Surrogate-model predictions

ScPd3(100) on a MoB(001) substrate / ML-r²SCAN+rVV10 / work of separation per unit area 3.82 J/m2